Predictions of a model fitted to DFT for known or invented materials (not first-principles results):

compound; theory; remark; result
LaScO3–SrHf0.25Zr0.75O3 heterointerface, coherently strained to (001)-oriented Ba0.5Pb0.5Hf0.5Ti0.5O3; an ML model of a dielectric-dependent hybrid+SOC; this method failed a lab check; VBO (LaScO3 − SrZr0.75Hf0.25O3) 0.5 eV
SrHfO3–Sr0.5Ba0.5TiTe3 heterointerface, coherently strained to (001)-oriented Sr0.5Pb0.5Zr0.5Sn0.5O3; an ML model of a dielectric-dependent hybrid+SOC; this method failed a lab check; VBO (SrHfO3 − Ba0.5Sr0.5TiTe3) -1.0 eV
KNbO3–PbTi0.75Sn0.25O3 heterointerface, coherently strained to (001)-oriented SrHf0.25Ti0.75O3; an ML model of a dielectric-dependent hybrid+SOC; this method failed a lab check; VBO (KNbO3 − PbSn0.25Ti0.75O3) -0.9 eV
LaLu0.5Al0.5O3–BiScO3 heterointerface, coherently strained to (001)-oriented SrTiO3; an ML model of a dielectric-dependent hybrid+SOC; this method failed a lab check; VBO (LaAl0.5Lu0.5O3 − BiScO3) -0.8 eV
SrTi0.25Hf0.75O3–BiAlO3 heterointerface, coherently strained to (001)-oriented K0.5Na0.5TaO3; an ML model of a dielectric-dependent hybrid+SOC; this method failed a lab check; VBO (SrHf0.75Ti0.25O3 − BiAlO3) -0.9 eV
Ca0.5Sr0.5SnO3–YIn0.75Sc0.25O3 heterointerface, coherently strained to (001)-oriented CaZr0.75Ti0.25O3; an ML model of a dielectric-dependent hybrid+SOC; this method failed a lab check; VBO (Sr0.5Ca0.5SnO3 − YSc0.25In0.75O3) -0.9 eV
SrTiO3–PbGe0.75Hf0.25O3 heterointerface, coherently strained to (001)-oriented LaAlO3; an ML model of a dielectric-dependent hybrid+SOC; this method failed a lab check; VBO (SrTiO3 − PbHf0.25Ge0.75O3) -0.7 eV
β-AlGaO3–β-Ga1.75In0.25O3 heterointerface, coherently strained to (−201)-oriented β-Al0.75In0.25GaO3; an ML model of a dielectric-dependent hybrid+SOC; this method failed a lab check; VBO (β-AlGaO3 − β-In0.25Ga1.75O3) -0.3 eV
PbZr0.25Ge0.75O3/Na0.5Ag0.5SbO3 on Ba0.5Ca0.5Sn0.75Ti0.25O3(001); an ML model of a dielectric-dependent hybrid+SOC; this method failed a lab check; VBO (PbZr0.25Ge0.75O3 − Na0.5Ag0.5SbO3) 0.1 eV
Y0.5Bi0.5Sc0.5In0.5O3–KNb0.5Ta0.5O3 heterointerface, coherently strained to (001)-oriented AgTaO3; an ML model of a dielectric-dependent hybrid+SOC; this method failed a lab check; VBO (Y0.5Bi0.5Sc0.5In0.5O3 − KTa0.5Nb0.5O3) 1.0 eV
K0.5Na0.5NbO3/YScO3 on SrTiO3(001); an ML model of a dielectric-dependent hybrid+SOC; this method failed a lab check; VBO (K0.5Na0.5NbO3 − YScO3) 0.0 eV
PbTiO3–BiScO3 heterointerface, coherently strained to (001)-oriented YScO3; an ML model of a dielectric-dependent hybrid+SOC; this method failed a lab check; VBO (PbTiO3 − BiScO3) 0.2 eV
NaSbO3/CaTiO3 on SrTiO3(001); an ML model of a dielectric-dependent hybrid+SOC; this method failed a lab check; VBO (NaSbO3 − CaTiO3) -0.9 eV
Pb0.5Ba0.5TiO3–KTaO3 heterointerface, coherently strained to (001)-oriented BiScO3; an ML model of a dielectric-dependent hybrid+SOC; this method failed a lab check; VBO (Ba0.5Pb0.5TiO3 − KTaO3) 0.8 eV
Ca0.5Pb0.5Zr0.5Ge0.5O3–NaNbO3 heterointerface, coherently strained to (001)-oriented KTa0.5Nb0.5O3; an ML model of a dielectric-dependent hybrid+SOC; this method failed a lab check; VBO (Ca0.5Pb0.5Zr0.5Ge0.5O3 − NaNbO3) 0.9 eV
LaLuO3–Pb0.5Ba0.5ZrO3 heterointerface, coherently strained to (001)-oriented SrSnO3; an ML model of a dielectric-dependent hybrid+SOC; this method failed a lab check; VBO (LaLuO3 − Ba0.5Pb0.5ZrO3) -0.1 eV
β-Al0.25In0.5Ga1.25O3–β-AlGa0.75In0.25O3 heterointerface, coherently strained to (010)-oriented β-Al0.5Ga1.5O3; an ML model of a dielectric-dependent hybrid+SOC; this method failed a lab check; VBO (β-Al0.25In0.5Ga1.25O3 − β-AlIn0.25Ga0.75O3) 0.3 eV
KSb0.5Nb0.5O3–KTaO3 heterointerface, coherently strained to (001)-oriented KNbO3; an ML model of a dielectric-dependent hybrid+SOC; this method failed a lab check; VBO (KNb0.5Sb0.5O3 − KTaO3) -0.2 eV
SrTiO3–YIn0.25Sc0.75O3 heterointerface, coherently strained to (001)-oriented PbSn0.5Ti0.5O3; an ML model of a dielectric-dependent hybrid+SOC; this method failed a lab check; VBO (SrTiO3 − YSc0.75In0.25O3) 0.4 eV
Ag0.5K0.5TaO3–CaSn0.75Hf0.25O3 heterointerface, coherently strained to (001)-oriented LSAT; an ML model of a dielectric-dependent hybrid+SOC; this method failed a lab check; VBO (K0.5Ag0.5TaO3 − CaHf0.25Sn0.75O3) 1.1 eV
Bi0.5Y0.5ScO3–SrHfO3 heterointerface, coherently strained to (001)-oriented YGa0.25Lu0.75O3; an ML model of a dielectric-dependent hybrid+SOC; this method failed a lab check; VBO (Y0.5Bi0.5ScO3 − SrHfO3) 1.3 eV
CaSnO3–Ba0.5Pb0.5Hf0.25Ti0.75O3 heterointerface, coherently strained to (001)-oriented SrHf0.5Ti0.5O3; an ML model of a dielectric-dependent hybrid+SOC; this method failed a lab check; VBO (CaSnO3 − Ba0.5Pb0.5Hf0.25Ti0.75O3) -1.5 eV
β-Al0.25Ga1.75O3/β-Al0.75In0.5Ga0.75O3 on β-Al1.25Ga0.75O3(010); an ML model of a dielectric-dependent hybrid+SOC; this method failed a lab check; VBO (β-Al0.25Ga1.75O3 − β-Al0.75In0.5Ga0.75O3) -0.1 eV
KNbO3–KSb0.5Ta0.5O3 heterointerface, coherently strained to (001)-oriented KTaO3; an ML model of a dielectric-dependent hybrid+SOC; this method failed a lab check; VBO (KNbO3 − KTa0.5Sb0.5O3) 0.5 eV